(131) orthorhombic Al6Th5 surface in No. 65
functional: ML-RPBE
ΔE_CO* (RPBE): -1.82 eV

(110) orthorhombic Al4S7Sn surface in No. 31, from the bulk band edges
functional: ML-r2SCAN
ionisation energy: 6.50 eV

monoclinic S6Sb4SeSn in No. 12
functional: ML-r2SCAN+rVV10
shear modulus of elasticity: 17.3 GPa

monoclinic MoO5Se in No. 14
functional: ML-r2SCAN+rVV10
hole effective mass: 2.88 mₑ

glassy Si0.05Sb0.2Te0.62Se0.13
functional: an ML model of a learned potential
specific mass: 5.57 g cm⁻³

orthorhombic Fe8Si4Ta3V in No. 46
functional: ML-PBEsol
resistivity ρ at 300 K: 106 μΩ cm

SrCuGeAs in P4/nmm, (112) surface
functional: ML-r2SCAN
E_surf: 0.61 J m⁻²

LaNi3 contact to AlN (000-1)
functional: ML-r2SCAN
energy per unit interface area: 1.36 J m⁻²

MnAu4Al in R-3
functional: ML-r2SCAN
formation energy: -0.27 eV atom⁻¹

Mg (0001)/1L PdS2
functional: ML-r2SCAN+rVV10 with HSE06 band edges
remark: this method failed a lab check
n-type Schottky barrier height: 0.75 eV

hexagonal AsC4Ca4Sc3 in No. 194, interchange of one C atom and one As atom, charge: 0
functional: ML-r2SCAN
defect formation energy E_form of a closely spaced antisite pair: 2.30 eV

CsGaRu3IrBi4 in Pmm2
functional: ML-r2SCAN
bulk elastic modulus: 37.9 GPa

Al0.5Si0.5O1.5N0.17/AlGaAs2 stack
functional: ML-r2SCAN with hybrid band edges
remark: a learned potential made the glass; this method failed a lab check
conduction band offset (CBO, Al0.5Si0.5O1.5N0.17 relative to AlGaAs2): 2.12 eV

triclinic Ge4Na5Se8 in No. 2
functional: ML-r2SCAN+rVV10
conduction-band effective mass: 0.84 mₑ

PbF2 (111)–Ni (001) interface
functional: ML-r2SCAN+rVV10 with HSE06 band edges
n-type Schottky barrier height: 2.37 eV

tetragonal Al2S8Zn5 in No. 119
functional: ML-r2SCAN+rVV10
conduction-band effective mass: 0.258 mₑ